Estimated by a model fitted to DFT

ML-predicted r2SCAN+rVV10 run on P21/c Co2Al9(001) on Fd-3m LaMg2(100) finished: work of separation (WoS) = 2.34 J m⁻²
ML-predicted r2SCAN+rVV10 run on body-centered cubic Nb (100)/monoclinic Ta2Se3 (10-1) junction finished: work of separation (WoS) = 2.35 J m⁻²
ML-predicted r2SCAN+rVV10 run on orthorhombic ZrPtGe (100)/bct Pa (110) junction finished: work of separation (WoS) = 3.59 J m⁻²
ML-predicted r2SCAN+rVV10 run on cubic Laves phase HfMo2 (110)/trigonal Sb2Te (0001) junction finished: work of separation (WoS) = 2.64 J m⁻²
ML-predicted r2SCAN+rVV10 run on P6/mmm SrPd5(10-10) on I4/mcm Mo2B(001) finished: work of separation (WoS) = 4.41 J m⁻²
ML-predicted r2SCAN+rVV10 run on rhombohedral Bi (0001)/anti-ThCr2Si2-type Gd2BiO2 (101) junction finished: work of separation (WoS) = 0.45 J m⁻²
ML-predicted r2SCAN+rVV10 run on face-centered cubic Pd (100)/orthorhombic ScSi (111) junction finished: work of separation (WoS) = 4.29 J m⁻²
ML-predicted r2SCAN+rVV10 run on hexagonal Sr (10-10)/hexagonal InN (0001)A junction (remark: this method failed a lab check: work of separation) finished: work of separation (WoS) = 2.11 J m⁻²
ML-predicted r2SCAN+rVV10 run on Fm-3m RbBr(100) on P-3m1 ZrSe2(0001) finished: work of separation (WoS) = 0.21 J m⁻²
ML-predicted r2SCAN+rVV10 run on cubic CaF2 (111)/orthorhombic SrCaSn (001) junction finished: work of separation (WoS) = 0.46 J m⁻²
ML-predicted r2SCAN+rVV10 run on cubic Ir (111)/tetragonal Ca4Sb2O (001) junction (remark: this method failed a lab check: work of separation) finished: work of separation (WoS) = 2.09 J m⁻²
ML-predicted r2SCAN+rVV10 run on orthorhombic Ni3B (010)/monoclinic TiS3 (001) junction (remark: this method failed a lab check: work of separation) finished: work of separation (WoS) = 2.45 J m⁻²